Estimated by a model fitted to DFT

estimated r²SCAN+rVV10 gives hexagonal Ho (0001)/tetragonal Mo5Si3 (101) a work of separation of 3.6 J/m².

estimated r²SCAN+rVV10 gives hexagonal Ru (10-10)/cubic AuZn (100) a work of separation of 3.8 J/m².